Estimated by a model fitted to DFT

The Cr interstitial [0] in Si (Fd-3m) (diamond-cubic) was studied in surrogate r2SCAN, where its migration barrier equals 0.96 eV.
Within ML-DFT-HSE06, a silicon-on-gallium substitution adjacent to a vanadium interstitial defect in CuAu-type In0.5Ga0.5As (an ordered alloy) is found to have a binding energy for (Si_Ga–vanadium_i) (q = +1) formed from Si_Ga (q = +1) + vanadium_i (q = +1) + e⁻ (energy cost of separating the pair) of -0.06 eV.
N migration by the vacancy mechanism in GeO2 (P42/mnm) (rutile, on O's site, paired with a vacancy of O, charge -1) was studied in surrogate r2SCAN, where its hopping barrier for long-range diffusion equals 3.65 eV.
Within estimated r2SCAN, Co_int in the +1 charge state in Cu2O (cuprite) is found to have a long-range migration barrier of 0.64 eV.
Within ML-estimated HSE06, the Ti_Mg-Zr_Mg pair in rock-salt MgO is found to have a binding energy (positive if they attract) (between neutral defects) of 0.49 eV.
Within ML-HSE06, the nearest-neighbour configuration of Br substituting for N and a single Y atom replacing Ga in wurtzite GaN is found to have a reaction energy gain for Br_N(+2) + Y_Ga(0) → Br_N–Y_Ga(+2) of 0.07 eV.
Substitutional Si on the Sn site as a nearest neighbour of the F_O substitutional defect in tetragonal rutile SnO2 was studied in ML-estimated HSE06 (remark: shallow levels aren't counted), where its transition level above valence band (+2/+1) equals 0.11 eV.
Within surrogate HSE06, S on the O sublattice adjacent to one Ba atom in place of a host Zr atom in baddeleyite (ZrO2) (remark: shallow levels aren't counted) is found to have a transition level above valence band (+4/+2) of 1.66 eV.
Within ML-HSE06, a nearest-neighbor pair of a K interstitial and interstitial Be in diamond is found to have a pair binding energy at total charge +2 of -0.75 eV.
The 1NN complex of interstitial Co with S occupying one O site in polar orthorhombic HfO2 was studied in surrogate HSE06 (remark: shallow levels aren't counted), where its 0/-1 transition level relative to the CBM (downward) equals 1.16 eV.
Within estimated HSE06, interstitial Co next to interstitial H in theta-Al2O3 (C2/m) is found to have a complex binding energy for total charge +2 of -0.36 eV.
Li substituting for Al next to Te on the As site in zinc-blende AlAs (F-43m) was studied in ML-predicted HSE06, where its binding energy associated with Li_Al(-2) + Te_As(+1) → Li_Al–Te_As(-1) equals 1.17 eV.
B on W's site next to Ti on W's site in bulk 2H-WSe2 was studied in estimated HSE06, where its neutral-state association energy equals 0.45 eV.
Within surrogate HSE06, Ga substituting for Si in the first coordination shell of a single Fe atom replacing Si in 4H-SiC is found to have a binding energy with the Fermi level at the valence band's top of 0.5 eV.
The As_O substitutional defect directly beside F at a site normally held by O in cubic Sc2O3 (Ia-3) was studied in ML-estimated HSE06 (remark: shallow levels aren't counted), where its +3/+2 level relative to the VBM equals 1.83 eV.
A N_As substitution beside germanium replacing a gallium atom in zinc-blende GaAs (F-43m) was studied in ML-HSE06, where its binding energy for Ge_Ga(+1) + N_As(0) → Ge_Ga–N_As(+1) equals -0.2 eV.
C on Mo's site next to Nb on Mo's site in bulk 2H-MoS2 was studied in ML-estimated HSE06 (remark: shallow levels aren't counted), where its ε(-2/-3) − E_V equals 1.42 eV.
Within surrogate HSE06, a vacancy left by a missing O atom paired with P at a site normally held by Y at nearest-neighbour distance in cubic Y2O3 (remark: shallow levels aren't counted) is found to have a location of ε(+1/0) above the valence band edge of 4.1 eV.
Within ML-estimated HSE06, C on O's site next to I on O's site in β-Ga2O3 (remark: shallow levels aren't counted) is found to have a transition level above valence band (+5/+3) of 1.85 eV.
Sc substituting Be and migrating via a Be vacancy, q = -1 in BeO (P63mc) (wurtzite) was studied in ML-predicted HSE06, where its hopping barrier for long-range diffusion equals 2.27 eV.
Within ML-HSE06, molybdenum in place of one titanium atom paired with an oxygen atom occupying a titanium site in tetragonal SrTiO3 is found to have a fixed-charge binding energy (q = -1) of 0.26 eV.
The 1NN complex of Y on the W sublattice with one Re atom in place of a host W atom in 2H-WS2 (P63/mmc) was studied in ML-estimated HSE06 (remark: shallow levels aren't counted), where its position of the 0/-1 level above the VBM equals 0.24 eV.
The Be_La-Y_Al pair in rhombohedral LaAlO3 was studied in ML-HSE06, where its binding energy (positive if they attract) (between neutral defects) equals 0.83 eV.
Within ML-HSE06, the As_La-F_i complex in hexagonal La2O3 (remark: shallow levels aren't counted) is found to have a position of the -1/-3 level above the VBM of 3.91 eV.